At the ML-r2SCAN+rVV10 level, amorphous Te72Hf19Al9 (remark: a learned potential made the glass) shows a formation energy of -0.42 eV/atom.

At the ML-r2SCAN+rVV10 level, SiAlBON glass (27.3 at.% Si, 5.2 at.% Al, 4.9 at.% B, 48.2 at.% O and 14.4 at.% N) (remark: a learned potential made the glass) shows a formation energy of -2.43 eV/atom.

At the ML-r2SCAN+rVV10 level, amorphous H38Hf27N23C12 (1.943 g/cc) (remark: a learned potential made the glass) shows a formation energy of -1.05 eV/atom.

According to ML-r²SCAN, amorphous Fe77B13C10 (remark: a learned potential made the glass) has a formation energy of 0.12 eV/atom.

According to ML-r2SCAN+rVV10, amorphous SiO2-ZnO-GeO2 (16 mol% ZnO and 13 mol% GeO2, balance SiO2) (remark: a learned potential made the glass) has a formation energy of -2.63 eV/atom.

According to ML-r2SCAN+rVV10, amorphous Si32As12S32Te24 (remark: a learned potential made the glass) has a formation energy of -0.26 eV/atom.

At the ML-r2SCAN+rVV10 level, amorphous Al2O3-SnO2 (43.8 mol% SnO2, balance Al2O3) (remark: a learned potential made the glass) shows a formation energy of -2.71 eV/atom.

According to ML-r2SCAN+rVV10, amorphous Nb2O5-La2O3 (40 mol% La2O3, balance Nb2O5) (remark: a learned potential made the glass) has a formation energy of -3.26 eV/atom.